Neural-network predictions (not calculations):

| formula | space group | theory | Debye temperature [K] |
|---|---|---|---|
| MgSr₂P | Cm | ML-DFT (r2SCAN) | 213 |
| Co₅ZnGa₄ | P4/mmm | ML-DFT (r2SCAN) | 473 |
| Ba₂ZrO₄ | Pbam | ML-DFT (r2SCAN) | 353 |
| SrCa6Rh | C2/c | ML-DFT (r2SCAN) | 203 |
| Na₄Ge₂S₆ | C2/m | ML-DFT (r2SCAN) | 262 |
| ZnFe₆Ni₆Pt₅ | I4/mmm | ML-DFT (r2SCAN) | 362 |
| Fe₃Ni₃AsP₂ | P-62m | ML-DFT (r2SCAN) | 445 |
| NdIn₃(GdO₃)₄ | C2/c | ML-DFT (r2SCAN) | 383 |
| Sr2AgGe2Si | Fmmm | ML-DFT (r2SCAN) | 326 |
| CaPd₅B₂ | Immm | ML-DFT (r2SCAN) | 339 |
| Ti4V3Nb4 | C2/m | ML-DFT (r2SCAN) | 326 |
| Rh₄Zn₃Ge | I4/mmm | ML-DFT (r2SCAN) | 414 |
| CeZnSn | P6₃/mmc | ML-DFT (r2SCAN) | 284 |
| Sr₂Au₂Ga | Immm | ML-DFT (r2SCAN) | 177 |
| YAg₂ScTe₄ | P2/m | ML-r2SCAN+rVV10 | 180 |
| PbNb₈O₂₁ | P2/c | ML-r2SCAN+U | 482 |
| Sr₇LiCa₇Ag₁₈ | P2/m | ML-DFT (r2SCAN) | 189 |
| Pd3Sn2Ge | P21/m | ML-DFT (r2SCAN) | 249 |
| MnGa₆In₅ | Cmmm | ML-DFT (r2SCAN) | 166 |
| AsO₅F | P6/mmm | ML-r2SCAN+rVV10 | 355 |
| La₂C₂Se | C2/c | ML-DFT (r2SCAN) | 286 |
| MnZn3 | P42/mnm | ML-DFT (r2SCAN) | 362 |
| Mg₁₁Sc₄Zn₃NiBi₃₃ | Cmmm | ML-DFT (r2SCAN) | 142 |
| AuHfTe3 | P-1 | ML-r2SCAN+rVV10 | 143 |
| Pt2AgSn | Imm2 | ML-DFT (r2SCAN) | 226 |
| MnSn₇Te₇Se | Cmmm | ML-r2SCAN+rVV10 | 221 |
| ScO₆Cu | P4/mmm | ML-DFT (r2SCAN) | 472 |
| praseodymium oxysulfide | P-3m1 | ML-DFT (r2SCAN) | 387 |
| SrCaAsF | P4/nmm | ML-r2SCAN+rVV10 | 278 |
| Sr8HfGe2 | C2/m | ML-DFT (r2SCAN) | 162 |
| Na3SrSnSbAu2Se8 | I222 | ML-r2SCAN+rVV10 | 148 |
| CaAg₂Zn₉ | R-3m | ML-DFT (r2SCAN) | 325 |